Task: estimate the ML-r2SCAN+rVV10 with HSE06 band edges result for a NbC(100) contact to 1L Bi2Se3 (remark: this method failed a lab check).
Answer: barrier height ΦBn -0.89 eV

Task: estimate the ML-r2SCAN+rVV10 with HSE06 band edges result for a Ni(100) contact to 1L MoSSe (Se side down) (remark: this method failed a lab check).
Answer: barrier height ΦBn 0.94 eV

Task: estimate the ML-r2SCAN+rVV10 with HSE06 band edges result for monolayer Bi2Te3 on Pd(100) (remark: this method failed a lab check).
Answer: barrier height ΦBn -0.38 eV

Q: What does ML-r2SCAN+rVV10 with HSE06 band edges give for a Co(0001) contact to 1L GaS (remark: this method failed a lab check)?
A: The barrier height ΦBn is 0.64 eV.

Task: estimate the ML-r2SCAN+rVV10 with HSE06 band edges result for a Pt3Sn(111) contact to 1L GeS (remark: this method failed a lab check).
Answer: barrier height ΦBn 1.18 eV

Task: estimate the ML-r2SCAN+rVV10 with HSE06 band edges result for a ZrSiTe contact to 1L MoS2 (remark: this method failed a lab check).
Answer: barrier height ΦBn 0.81 eV

Task: estimate the ML-r2SCAN+rVV10 with HSE06 band edges result for an AuIn2(111) contact to 1L WS2 (remark: this method failed a lab check).
Answer: barrier height ΦBn 0.56 eV

Q: What does ML-r2SCAN+rVV10 with HSE06 band edges give for monolayer ZrS3 on Sb(01-12) (remark: this method failed a lab check)?
A: The barrier height ΦBn is 0.12 eV.

Task: estimate the ML-r2SCAN+rVV10 with HSE06 band edges result for a Nb(110) contact to 1L Bi2Te3 (remark: this method failed a lab check).
Answer: barrier height ΦBn -0.62 eV

Task: estimate the ML-r2SCAN+rVV10 with HSE06 band edges result for monolayer ZrNCl on Ru(10-10) (remark: this method failed a lab check).
Answer: barrier height ΦBn 0.09 eV

Q: What does ML-r2SCAN+rVV10 with HSE06 band edges give for an IrO2(110) contact to 1L WSe2 (remark: this method failed a lab check)?
A: The barrier height ΦBn is 1.75 eV.

Task: estimate the ML-r2SCAN+rVV10 with HSE06 band edges result for a Cu(100) contact to 1L SnS2 (remark: this method failed a lab check).
Answer: barrier height ΦBn 0.47 eV